Lu2O2Se (C2/c) | ML-r2SCAN+rVV10 | band gap pressure coefficient 7 meV/GPa
KBiTe2 (R-3m, No. 166) | ML-r2SCAN+rVV10 | band gap pressure coefficient 41 meV/GPa
KIn5Se8 (C2/m) | ML-r²SCAN | band gap pressure coefficient 53 meV/GPa
Nd2Y4H18Pt3 (C2/c, No. 15) | ML-r²SCAN (remark: 4f levels left out) | band gap pressure coefficient -6 meV/GPa
GdTaO4 (Pnc2) | ML-r²SCAN | band gap pressure coefficient 5 meV/GPa
Li4Ni9S6O30 (P21/c) | ML-r2SCAN+U | band gap pressure coefficient 5 meV/GPa
H3TaO4 (P21/c) | ML-r2SCAN+rVV10 | band gap pressure coefficient -7 meV/GPa
Ti2Pd2AuBi (I-42d, No. 122) | ML-r²SCAN | band gap pressure coefficient 3 meV/GPa
Bi2TiO5 (C2/c) | ML-r²SCAN | band gap pressure coefficient -31 meV/GPa
LuCu6Ta7O22 (P-1, No. 2) | ML-r2SCAN+U | band gap pressure coefficient -1 meV/GPa
strontium carbide (SrC2) (I4/mmm, No. 139) | ML-r²SCAN | band gap pressure coefficient -75 meV/GPa